Learned estimates of DFT results (not calculations):

With ML-r²SCAN, we obtain for F16 Ge7 (space group Cc, monoclinic) a formation energy of -2.29 eV per atom. Calculations on a neutral S vacancy in PbS (space group Fm-3m) (S-rich) with ML-r2SCAN+rVV10 yield a formation energy of 2.45 eV. Calculations on Au1 Cd2 K1(12-32) (space group R3m, rhombohedral) with ML-r²SCAN yield a surface energy of 0.41 J/m². With ML-r2SCAN+rVV10, we obtain for C17H17NO5 (space group P-1) an electron effective mass of 8.8 electron masses. With ML-r2SCAN+rVV10 with HSE06 band edges, we obtain for a N substitutional on O in CaVO3·H2O (space group Pnma, orthorhombic) (remark: further charges may be stable) a transition level above valence band (0/-1) of 1.87 eV. With ML-r2SCAN+rVV10, we obtain for the TaN-terminated TaN(10−11) (tungsten carbide type)/Rh(001) interface (remark: this method failed a lab check) a work of separation of 4.55 J/m². Calculations on Ca3 Co1 Ge1 Ir4 La4 (space group I-42m, tetragonal) with ML-r²SCAN yield a phonon-limited resistivity at 300 K of 100 μΩ cm. With ML-r2SCAN+rVV10, we obtain for amorphous Ni66La34 oxide (remark: a learned potential made the glass) a formation energy of -2.34 eV/atom. With ML-r2SCAN+rVV10, we obtain for Cd1 Sn3 (space group P4/mmm, tetragonal) a predicted band gap of 0.00 eV. With ML-HSE06, we obtain for Ba1 O8 V1 W2(001) (space group C2/m, monoclinic) (from the bulk band edges) an ionization energy of 2.76 eV. Calculations on Ca3Ti3Al2Zn12 (space group P4/mmm) with ML-r²SCAN yield a formation energy of -0.25 eV per atom. Calculations on amorphous Al73Te10S9Sb8 with ML-r2SCAN+rVV10 (remark: a learned potential made the glass) yield a formation energy of -0.14 eV/atom. With ML-HSE06, we obtain for a N substitutional on O in Ca3 Ge8 Mg1 O20 (space group P21, monoclinic) (remark: further charges may be stable) a transition level above valence band (0/-1) of 2.01 eV. Calculations on Ag3Sb on InAlAs2(001) with ML-r2SCAN with HSE06 band edges (remark: this method failed a lab check) yield an electron barrier of 0.74 eV. Calculations on Na2 Sb8 Ta5(10-1) (space group P2/c, monoclinic) with ML-r²SCAN yield a surface energy of 0.35 J/m². With an ML model of a dielectric-dependent hybrid+SOC, we obtain for PbGeO3/KTa0.5Nb0.5O3 on SrSnO3(001) (remark: this method failed a lab check) a hole barrier from the first layer into the second of 0.77 eV. With ML-r²SCAN, we obtain for Nb1 Si6 Yb2 (space group P6222, hexagonal) a bulk modulus of 105 GPa. Calculations on C8 N8 Ni2 W1 (space group I4/mcm, tetragonal) with ML-r²SCAN (remark: without LO-TO splitting) yield a highest zone-center phonon of 2244 cm⁻¹. With ML-r²SCAN, we obtain for Zr2Ag3 (space group P4/nmm) a plasma frequency of 3.11 eV. Calculations on C4 Hf1 Nb1 Ti2(001) (space group P2/m, monoclinic) with ML-r²SCAN yield a work function of 3.19 eV. With ML-r²SCAN, we obtain for Br1 Hg2 Na1 O2 (space group P6222, hexagonal) (at 300 K) an isotopically pure lattice thermal conductivity of 1.41 W/(m K). Calculations on RhTe2/ML HfSe2 with ML-r2SCAN+rVV10 yield a unrelaxed work of separation of 0.28 J/m². With ML-r²SCAN, we obtain for a dilute Sn solute in Ba (space group P63/mmc) a heat of solution from its element of -1.37 eV. Calculations on KNaLiPS4 (space group I-4) with ML-r2SCAN+rVV10 yield a predicted band gap of 3.01 eV.